Machine-learning estimates, not calculations

- corundum (alumina), (B(Al)–W(Al)) defect complex: estimated HSE06 hybrid DFT (remark: shallow levels aren't counted) transition level above valence band (-2/-3) 7.41 eV
- wurtzite GaN in P63mc, P on N's site next to Te on N's site: ML-estimated HSE06 hybrid DFT (remark: shallow levels aren't counted) transition level above valence band (+3/+2) 0.43 eV
- 4H-SiC in P63mc, In on C's site next to interstitial H: ML-estimated HSE06 hybrid DFT (remark: shallow levels aren't counted) transition level above valence band (0/-2) 2.74 eV
- wurtzite beryllium oxide, vacancy-assisted diffusion of substitutional Sr on Be sites, q=-2: ML-estimated r2SCAN meta-GGA migration barrier 2.56 eV
- ZnS in F-43m, Ti migration by the interstitial mechanism, zinc-blende, charge +1: ML-estimated r2SCAN meta-GGA migration barrier 1.28 eV
- CuAu-I ordered InGaAs2 in P-4m2, interstitial Li next to interstitial Mn, an ordered alloy: estimated HSE06 hybrid DFT binding energy (positive if they attract) (Li_i(+1) + Mn_i(+1) → Li_i–Mn_i(+2)) -0.05 eV
- hafnon (hafnium silicate), (B(Si)–Zr(Si)) defect complex: ML-HSE06 hybrid DFT binding energy (positive if they attract) (B_Si(-1) + Zr_Si(-1) → B_Si–Zr_Si(-2)) 0.02 eV
- disilicon dinitride oxide (Si2N2O) in Cmc2_1, #36, (P(Si)–Re(Si)) defect complex: ML-estimated HSE06 hybrid DFT (remark: shallow levels aren't counted) transition level above valence band (-2/-3) 6.47 eV
- α-quartz SiO2 in P3221, N on O's site next to interstitial C: ML-predicted HSE06 hybrid DFT (remark: shallow levels aren't counted) transition level above valence band (+2/+1) 0.64 eV
- molybdenite (molybdenum disulfide) in P6_3/mmc, #194, (Hf(Mo)–H(i)) defect complex: surrogate HSE06 hybrid DFT binding energy (positive if they attract) (Fermi level at the valence band's top) 0.62 eV
- wurtzite aluminum nitride, (Y(Al)–Be(i)) defect complex: ML-HSE06 hybrid DFT binding energy (positive if they attract) (Y_Al(0) + Be_i(+2) → Y_Al–Be_i(+2)) 0.5 eV
- ferroelectric orthorhombic hafnium oxide, (Fe(i)–Ni(i)) defect complex: surrogate HSE06 hybrid DFT binding energy (positive if they attract) (Fe_i(0) + Ni_i(-1) → Fe_i–Ni_i(-1)) 0.54 eV
- wurtzite zinc oxide, (N(O)–S(O)) defect complex: ML-HSE06 hybrid DFT binding energy (positive if they attract) (between neutral defects) 0.19 eV
- rock-salt magnesium oxide, (Sr(Mg)–Te(O)) defect complex: ML-HSE06 hybrid DFT binding energy (positive if they attract) (Sr_Mg(0) + Te_O(+1) → Sr_Mg–Te_O(+1)) 0.41 eV
- bixbyite indium oxide, (As(O)–Cl(O)) defect complex: surrogate HSE06 hybrid DFT (remark: shallow levels aren't counted) transition level above valence band (+6/+4) 0.89 eV
- cubic yttrium oxide, (B(Y)–C(i)) defect complex: surrogate HSE06 hybrid DFT binding energy (positive if they attract) (B_Y(0) + C_i(0) → B_Y–C_i(0)) 2.09 eV